# Approximate values from a learned model for known or invented materials

We ran ML-r²SCAN on Nb6InAl (Pm-3) and found that its predicted band gap is 0.0 eV. We ran ML-r²SCAN+U+rVV10 on CaNi$_3$O$_4$ (C2/m) and found that its shear modulus is 97 GPa. We ran ML-r²SCAN on a (010)-oriented AlAsO$_3$ surface (Pnma) and found that its ionization potential is 5.7 eV. We ran ML-HSE06 with spin–orbit coupling on GaSb/InAs0.25P0.75 on GaAs(110) (remark: this method failed a lab check) and found that its hole barrier from the first layer into the second is 1.2 eV. When RuSe$_2$ (P6$_3$/mmc) is calculated with ML-r²SCAN+rVV10, the mean linear thermal expansion at 300 K is 7 ppm/K. We ran an ML model of the study of a defect (r²SCAN+rVV10, against HSE06's band edges, with one trapped carrier's self-interaction removed) on aluminum-site beryllium (Be$_\text{Al}$) in Al$_2$GeI$_8$ (C2/m) (remark: further charges may be stable) and found that its defect's formation energy in mid-gap, under the growth that favours it is 0.2 eV. When Ga and Te on each other's sites in AcGaTeO6 (P312) (charge: 0) is calculated with ML-r²SCAN, the energy to exchange two nearby atoms is 2.1 eV. We ran ML-r²SCAN on Hf$_2$NiGe$_3$ (P2$_1$/m) and found that its predicted band gap is 0.0 eV.